Machine-learning estimates, not calculations

- InGaZnO4 in P2/m, No. 10, vacancy-Re pair (VO–ReIn), alloy in an ordered configuration: estimated hybrid DFT (HSE06) (remark: shallow levels aren't counted) (+2/+1) double donor level above the valence band 2.46 eV
- 4H-SiC, Sn-Au pair (SnSi–AuC): surrogate hybrid DFT (HSE06) (remark: shallow levels aren't counted) (-2/-3) triple acceptor level above the valence band 3.14 eV